Estimates, from a fitted model

# ML-estimated fundamental band gap [eV]; ML-estimated formation enthalpy [eV per atom]; ML-estimated mean atomic volume [Å³/atom]; ML-estimated total thermal conductivity [W/(m K)]
In0.7Ga0.3As0.556Sb0.444 0.32 -0.22 28.9 4.4
P31 Ag2SnHgS4 1.48 -0.30 24.3 0.61
K2Ba3C3O9I2 4.85 -2.29 19.64 1.3
IrPbCl4O2 1.60 -0.76 22.3 1.3
TlSbP2 0.68 -0.02 24.7 2.7
K3BiBr6 2.82 -1.47 35.6 0.42
LaCdIO2 3.55 -2.40 20.9 1.9
Cu1.97Zn0.98Ge0.072Sn0.018Si0.93Se4 2.00 -0.51 21.3 2.0
Cd7NiS8 2.11 -0.69 23.1 2.4
KY0.95Tm0.05S2 3.98 -2.19 25.5 3.7
Hg0.25Zn0.75In2Te4 1.27 -0.43 33.0 1.3
Ta0.95Nb0.05CuS3 1.05 -0.88 19.87 1.7
SnSe0.81S1.19 1.71 -0.49 24.0 4.1
Ir0.7Rh0.3Br3 1.53 -0.48 26.2 1.6
Zn0.9Cd0.1S 3.39 -1.02 20.3 6.6
Eu3V2O8 1.59 -3.14 12.11 3.3
Si0.13Ge0.87 0.83 -0.03 22.3 13
LaEr0.15Tm0.85O3 (Pbcm, No. 57) 5.57 -3.84 15.09 2.1
Zn3Er2(PS4)4 2.88 -0.89 22.4 1.4
Rb3TbF6 8.91 -3.51 21.0 1.3
CaTmMnRuO6 0.66 -2.58 11.46 2.6
Ga0.8Hg0.2Sb0.9Te0.1 0.42 -0.18 29.2 2.7
Na2SiS3 3.76 -1.23 22.7 1.6
Ba4Mg4ZnRe2O16 2.70 -2.68 13.22 1.9